Machine-learning estimates, not calculations

{"compound": "SiC", "space_group": "P63mc", "system": "vacancy-assisted Zn on Si sites (with V_Si) in the 0 charge state, 4H", "method": "ML-estimated r2SCAN", "migration enthalpy [eV]": 4.25}